Compound, Method, Remark, Electron barrier [eV]
YCu5/AlN(0001) contact, ML-r2SCAN with HSE06 band edges, this method failed a lab check, 2.77
PtGa2/H-terminated diamond(001) contact, ML-r2SCAN with HSE06 band edges, this method failed a lab check, 4.91
InBi/β-Ga2O3(001) contact, ML-r2SCAN with HSE06 band edges, this method failed a lab check, 0.87
Er5Si3/InAlAs2(001) contact, ML-r2SCAN with HSE06 band edges, this method failed a lab check; 4f levels left out, 0.24